These calculated values have been blurred a little, so none is exact.

Approximate HSE06 hybrid DFT | Al on Zn's site next to interstitial H in zinc-blende ZnSe (F-43m) | binding energy of the complex (positive if bound) for Fermi level at the conduction band minimum | 1.01 eV
This section concerns a pair made of an indium vacancy and hafnium substituting for indium (V_In–Hf_In) in InGaZnO4 (P2/m, ordered alloy) (remark: Hf_In–v_In can rearrange into a lower defect; the host may rearrange around v_In(0)), whose binding energy of the complex (positive if bound) for neutral defects in approximate HSE06 hybrid DFT is about 1.66 eV.
Q: What is the approximate r²SCAN (Ansatz, on VASP's structure, k points: 4) ΔSBH for electrons for a-Ti0.50Si0.50/Si (contact sample 14, dopant: S_Si, plane 2, site 1, NN: 4 Si)? A: -0.1 eV.
In this work, the highest transition-state energy among solute hops for Al migration by the vacancy mechanism in ZnSe (F-43m, zinc-blende, on Zn's site, paired with a vacancy of Zn, charge -1) at the approximate r2SCAN meta-GGA level is 1.55 eV.
With approximate r²SCAN+rVV10 with HSE06 band edges, the VBO (Ge relative to BaS) for Fd-3m Ge(100) on Fm-3m BaS(100) is about 2.00 eV.
